ML-r2SCAN+rVV10 with HSE06 band edges gives Ir(111) on GaN(11−20) (wurtzite structure) an electron injection barrier of 1.53 eV.
ML-r2SCAN+rVV10 with HSE06 band edges predicts that the corundum-structured Ga2O3 (01−12)/TiAl (101) interface has an electron injection barrier of 0.51 eV.
ML-r2SCAN+rVV10 with HSE06 band edges predicts that the Ta3N5 (011)/Pt3Sn (111) interface has an electron injection barrier of 0.43 eV.
ML-r2SCAN+rVV10 with HSE06 band edges predicts that the SrMoO4 (112)/Ag (111) interface has an electron injection barrier of 1.14 eV.
ML-r2SCAN+rVV10 with HSE06 band edges gives the HfSiO4 (101)/Al3Sc (111) interface an electron injection barrier of 2.88 eV.
ML-r2SCAN+rVV10 with HSE06 band edges gives the La2O3 (0001)/Pt3Sn (111) interface an electron injection barrier of 2.92 eV.
ML-r2SCAN+rVV10 with HSE06 band edges predicts that the Sr-terminated SrHfO3 (010)/Cu (001) interface has an electron injection barrier of 2.42 eV.
ML-r2SCAN+rVV10 with HSE06 band edges gives the LaAlO3 (11−20)/Al (111) interface an electron injection barrier of 1.04 eV.
ML-r2SCAN+rVV10 with HSE06 band edges gives the MgTiO3 (0001)/Zn (0001) interface an electron injection barrier of 1.73 eV.
ML-r2SCAN+rVV10 with HSE06 band edges predicts that the corundum-structured In2O3 (01−12)/NiAl (110) interface has an electron injection barrier of -0.38 eV.
ML-r2SCAN+rVV10 with HSE06 band edges gives the NaTaO3 (001)/Cu (001) interface an electron injection barrier of 0.19 eV.
ML-r2SCAN+rVV10 with HSE06 band edges gives CuAu(101) on ZrO2(101) (tetragonal zirconia structure) an electron injection barrier of 1.83 eV.
ML-r2SCAN+rVV10 with HSE06 band edges gives the Sn-terminated CaSnO3 (010)/CuPd (110) interface an electron injection barrier of 1.68 eV.
ML-r2SCAN+rVV10 with HSE06 band edges predicts that the SnO2 (110)/Pt (001) interface has an electron injection barrier of 0.23 eV.
ML-r2SCAN+rVV10 with HSE06 band edges gives Ca(001) on BN(110) (zinc blende structure) an electron injection barrier of 2.00 eV.
ML-r2SCAN+rVV10 with HSE06 band edges gives the YTaO4 (−111)/Co (0001) interface an electron injection barrier of 1.86 eV.
ML-r2SCAN+rVV10 with HSE06 band edges predicts that the BaWO4 (001)/Cr (110) interface has an electron injection barrier of 1.50 eV.
ML-r2SCAN+rVV10 with HSE06 band edges gives the KBr (001)/Ca (111) interface an electron injection barrier of 0.87 eV.
ML-r2SCAN+rVV10 with HSE06 band edges predicts that Cd(0001) on La-ended La2SiO5(010) (X1 oxyorthosilicate structure) has an electron injection barrier of 2.31 eV.
ML-r2SCAN+rVV10 with HSE06 band edges predicts that Ni(111) on BaWO4(101) (scheelite structure) has an electron injection barrier of 2.50 eV.
ML-r2SCAN+rVV10 with HSE06 band edges predicts that the LiF (110)/K (110) interface has an electron injection barrier of 4.01 eV.
ML-r2SCAN+rVV10 with HSE06 band edges gives the SnO2 (101)/V (110) interface an electron injection barrier of -0.31 eV.
ML-r2SCAN+rVV10 with HSE06 band edges predicts that the LaPO4 (001)/Pb (111) interface has an electron injection barrier of 2.98 eV.
ML-r2SCAN+rVV10 with HSE06 band edges gives the SrF2 (110)/Pt3Sn (111) interface an electron injection barrier of 4.53 eV.